Surrogate-model predictions

With ML-estimated HSE06, we obtain for the C_O-N_i complex in monoclinic ZrO2 a binding energy for C_O(-2) + N_i(-1) → C_O–N_i(-3) of 0.02 eV.

Calculations on substitutional Mn on the Si sublattice beside substitutional K on the Si sublattice in Si2N2O in Cmc21 with estimated HSE06 yield a pair binding energy (K_Si(0) + Mn_Si(0) → K_Si–Mn_Si(0)) of 1.47 eV.

Calculations on the Nb_Hf-W_Hf pair in monoclinic HfO2 with ML-HSE06 yield a binding energy (positive if they attract) (Fermi level at the host's own trapped hole's level) of -0.23 eV.

Calculations on a defect pair of selenium incorporated on the nitrogen sublattice and a vanadium interstitial in wurtzite GaN with ML-HSE06 yield a binding energy (positive if they attract) (Se_N(+1) + vanadium_i(+3) → Se_N–vanadium_i(+4)) of -1.37 eV.

Calculations on a single Ge atom replacing Si and one Ni atom in an interstitial position side by side in 4H-SiC with surrogate HSE06 yield a binding energy (attraction positive) for Ge_Si(0) + Ni_i(+2) → Ge_Si–Ni_i(+2) of -0.03 eV.

With surrogate HSE06, we obtain for a molybdenum atom occupying a strontium site beside gallium at an oxygen site in tetragonal SrTiO3 (remark: shallow levels aren't counted) a transition level for +1/0 relative to the VBM of 2.56 eV.

With surrogate r2SCAN, we obtain for the O_As-V_As pair, q = -2 in GaAs in F-43m (zinc-blende) a rate-limiting migration barrier of 2.68 eV.

With ML-HSE06, we obtain for the nearest-neighbour configuration of interstitial K and substitutional Sr on the Al site in wurtzite AlN (remark: shallow levels aren't counted) a transition level above valence band (+2/+1) of 0.31 eV.

Calculations on substitutional Ag on the Si sublattice paired with Zr substituting for Si in alpha-quartz SiO2 with ML-HSE06 yield a binding energy associated with Ag_Si(-1) + Zr_Si(0) → Ag_Si–Zr_Si(-1) of 0.92 eV.

With surrogate HSE06, we obtain for substitutional Re on the Al sublattice diffusing with a Al vacancy carrying total charge -4 in Al2O3 in R-3c (corundum) a kinetic barrier to long-range diffusion of 2.69 eV.

Calculations on O-site P with an adjacent O vacancy, q = +3 in bixbyite Y2O3 with surrogate r2SCAN yield a migration barrier of 1.85 eV.

Calculations on a nearest-neighbor pair of an iodine atom occupying an oxygen site and gallium substituting for copper in cuprite Cu2O with surrogate HSE06 (remark: shallow levels aren't counted) yield a +1/0 thermodynamic level (from VBM) of 1.39 eV.

Calculations on the nearest-neighbour configuration of interstitial H and a single Cl interstitial in α-quartz GeO2 with ML-HSE06 (remark: shallow levels aren't counted) yield a transition level below conduction band (+2/0) of 3.07 eV.

Calculations on Ga on N's site next to interstitial vanadium (V, which isn't a vacancy) in h-BN in P63/mmc with ML-predicted hybrid DFT (HSE06) yield an E_b (> 0 is attractive) for Ga_N[0] + vanadium_i[+] ⇌ (Ga_N-vanadium_i)[+] of 3.12 eV.

With surrogate HSE06, we obtain for the nearest-neighbour pair of a single N interstitial and Y substituting for B in zinc-blende BAs a pair binding energy for a Fermi level at the conduction band's bottom of 0.35 eV.

Calculations on Sr at a site normally held by Ge in the first coordination shell of the Li_i defect in α-Ge with estimated HSE06 (remark: shallow levels aren't counted) yield a thermodynamic 0/-1 level above the valence band of 0.25 eV.

With ML-predicted HSE06, we obtain for Nb on Ga's site next to interstitial K in β-Ga2O3 (remark: shallow levels aren't counted) a E(+2/+1) − E_VBM of 3.17 eV.

Calculations on B on In's site next to Ti on In's site in bixbyite In2O3 with ML-estimated HSE06 yield a binding energy of the complex formed via B_In(+1) + Ti_In(+1) → B_In–Ti_In(+2) of 0 eV.

With ML-HSE06, we obtain for a nearest-neighbor pair of a Si interstitial and Pd in place of one Si atom in diamond cubic Si in Fd-3m an energy released by the reaction Pd_Si(0) + Si_i(+2) → Pd_Si–Si_i(+2) of 1.8 eV.

Calculations on Mg on Si's site next to a vacancy of Si in zinc-blende SiGe (an ordered alloy) with estimated HSE06 (remark: shallow levels aren't counted) yield an energy of the +1/0 transition below the conduction band bottom of 1.03 eV.

Calculations on Re on Hf's site next to interstitial H in HfZrO4 in Pc (an ordered alloy) with ML-estimated HSE06 yield a pair binding energy at total charge +2 of -0.04 eV.

With surrogate HSE06, we obtain for Sb occupying one C site in the first coordination shell of N at an interstitial site in C in Fd-3m (remark: shallow levels aren't counted) a thermodynamic +1/0 level above the valence band of 1.91 eV.

With estimated HSE06, we obtain for F on the Sb sublattice with the Sc_Ga substitutional defect as its nearest neighbour in zinc-blende GaSb in F-43m a complex binding energy, F_Sb(+1) + Sc_Ga(0) → F_Sb–Sc_Ga(+1) of 0.77 eV.

Calculations on Mn replacing a Sn atom next to substitutional Zr on the Sn sublattice in rutile SnO2 in P42/mnm with estimated HSE06 (remark: shallow levels aren't counted) yield a E(0/-1) − E_VBM of 2.39 eV.